Crystal	Space group	Method	Result
Si16S31(1-11)	P1, #1	ML-r²SCAN+rVV10	IP 6.11 eV
C18H20O8P2Ba	C2, #5	ML-HSE06	predicted electronic band gap 4.99 eV
film of FeGe on AlGaN2(0001)	-	ML-r2SCAN	γ_int 1.97 J/m²
Fe3As	Pm-3n, #223	ML-r2SCAN	bare plasma frequency ωpl 4.18 eV